Machine-learning estimates, not calculations

compound, space group, system, method, remark, result
2H-MoS2, P63/mmc, N on S's site next to a vacancy of S, estimated HSE06, shallow levels aren't counted, transition level above valence band (+1/0) 0.25 eV
bulk 2H-WS2, -, complex of a C_S substitution and a Li_W substitution, ML-HSE06, -, binding energy for all-neutral constituents 1.41 eV
"crystalline InGaZnO4, with Ga and Zn ordered in rows", -, Hf replacing a Ga atom beside Al replacing a Zn atom, estimated HSE06, -, binding energy associated with Al_Zn(+1) + Hf_Ga(+1) → Al_Zn–Hf_Ga(+2) -0.22 eV
wurtzite ZnO, -, S_O-Sn_Zn complex, ML-predicted HSE06, -, "complex binding energy, S_O(0) + Sn_Zn(+1) + e⁻ → S_O–Sn_Zn(0) -0.01 eV"
ZrO2, P21/c, "Zn interstitial with charge +2, monoclinic", estimated r2SCAN, -, migration barrier 2.22 eV
garnet Y3Al5O12, -, "Fe atom at an interstitial site, q = +2", ML-r2SCAN, -, activation energy for migration 0.73 eV
InP, -, "diffusing Ge interstitials in charge state +4, zinc-blende", surrogate r2SCAN, -, long-range migration barrier 1.96 eV
α-quartz SiO2, -, Nb at a Si site beside Li at a Si site, ML-HSE06, shallow levels aren't counted, thermodynamic -2/-3 level above the valence band 7.44 eV
diamond, -, Si on the C site paired with a Co_i interstitial, estimated HSE06, -, fixed-charge binding energy for Si_C(0) + Co_i(0) → Si_C–Co_i(0) 0.13 eV
monoclinic HfO2, P21/c, Ti_Hf-Cr_i pair, ML-estimated HSE06, shallow levels aren't counted, ε(+3/+2) above the valence band maximum 2.08 eV
zinc-blende GaP, -, Na occupying one Ga site immediately neighbouring Te occupying one P site, ML-HSE06, -, binding energy at E_F = the conduction band's bottom 0.98 eV
wurtzite AlN, -, Nb occupying one Al site adjacent to C on the Al sublattice, ML-estimated HSE06, -, binding energy associated with C_Al(0) + Nb_Al(0) → C_Al–Nb_Al(0) 1.88 eV